Machine-learning estimates for materials that may not exist (not calculations):

When Zn$_3$AsSe$_4$Br [P6$_3$mc, #186] is calculated with ML-r²SCAN+rVV10 and r²SCAN, the largest longitudinal g is 32 mV m/N.
We ran ML-r2SCAN meta-GGA on Ta2O2(Te2O5)(TeO3)2 [Pc] and found that its largest longitudinal g is 56 mV m/N.
When BeHfN$_2$ (beryllium hafnium nitride) [Pna2$_1$, #33] is calculated with ML-r2SCAN meta-GGA, the largest longitudinal g is 79 mV m/N.
We ran ML-r²SCAN+rVV10 and r²SCAN on ordered ZnS$_{0.75}$Se$_{0.25}$ [P$\bar{4}$3m, #215] and found that its largest longitudinal g is 11 mV m/N.